Estimated by a model fitted to DFT

[estimated HSE06] C in Fd-3m, Ge at a site normally held by C with an interstitial Mn atom as its nearest neighbour: binding energy of the neutral pair = 0.57 eV
[ML-predicted HSE06] wurtzite ZnO, Cu on Zn's site next to Hf on Zn's site: binding energy associated with Cu_Zn(0) + Hf_Zn(+2) + e⁻ → Cu_Zn–Hf_Zn(+1) = 0.81 eV
[ML-predicted HSE06] zinc-blende InP in F-43m, nearest-neighbour configuration of an extra Cl atom between lattice sites and substitutional Sc on the In site: binding energy of the complex formed via Sc_In(0) + Cl_i(+1) → Sc_In–Cl_i(+1) = 0.39 eV
[estimated HSE06] α-Al2O3, Co interstitial with the C_O substitutional defect as its nearest neighbour: energy released by the reaction C_O(+4) + Co_i(+2) → C_O–Co_i(+6) = -1.98 eV
[surrogate HSE06] HfZrO4 in Pc, Ag_Zr-O_i pair, an ordered alloy: pair binding energy for a Fermi level at the conduction band's bottom = -0.14 eV
[ML-estimated HSE06] α-GaN, Li substituting for Ga paired with W at a site normally held by Ga at nearest-neighbour distance: pair binding energy (Li_Ga(-2) + W_Ga(+1) → Li_Ga–W_Ga(-1)) = 1.23 eV
[ML-HSE06] 3C-SiC in F-43m, P on the Si site next to a Sn atom occupying a C site: binding energy (positive if they attract) (P_Si(+1) + Sn_C(0) → P_Si–Sn_C(+1)) = 0.53 eV
[surrogate HSE06] beta-Si3N4, substitutional Al on the Si site and a single I atom replacing N on neighbouring sites: complex binding energy, Al_Si(-1) + I_N(0) → Al_Si–I_N(-1) = 0.41 eV
[surrogate HSE06] C-type Y2O3, Mn_Y-S_O complex: binding energy, neutral complex from neutral partners = 1.18 eV
[ML-HSE06] rutile TiO2, Sr on the Ti sublattice and the Fe-on-Ti substitution side by side: stabilization energy of the pair in Fe_Ti(+1) + Sr_Ti(-2) → Fe_Ti–Sr_Ti(-1) = 0.34 eV
[ML-HSE06] monoclinic HfO2 in P21/c, Li_Hf substitution beside In in place of one Hf atom: stabilization energy of the pair in In_Hf(-1) + Li_Hf(0) → In_Hf–Li_Hf(-1) = 0.56 eV
[ML-HSE06] CuAu-I ordered InGaAs2 in P-4m2, substitutional Al on the In sublattice next to a Mn_i interstitial, an ordered alloy: pair binding energy at total charge +2 = 0.07 eV
[surrogate HSE06] monoclinic Ga2O3, Zn on the Ga site beside a B atom occupying a Ga site: binding energy of the complex formed via B_Ga(0) + Zn_Ga(0) → B_Ga–Zn_Ga(0) = 0.44 eV
[estimated HSE06] bixbyite In2O3, Li_In-C_i complex: binding energy (positive if they attract) (between neutral defects) = 6.03 eV
[ML-estimated HSE06] alpha-quartz SiO2, Al-on-Si substitution and Cu at a site normally held by Si on neighbouring sites: binding energy for Al_Si(-1) + Cu_Si(0) → Al_Si–Cu_Si(-1) = 0.85 eV
[surrogate HSE06] bulk 2H-MoS2, Mn at an interstitial site immediately neighbouring substitutional C on the Mo site: pair binding energy at total charge +1 = 2.15 eV